Neural-network predictions (not simulated directly)

Calculations on cubic CsTl2AsS3 [P213] with ML-r2SCAN+rVV10 and r2SCAN yield a maximum effective transverse piezoelectric coefficient e_31,f of 0.131 C m⁻².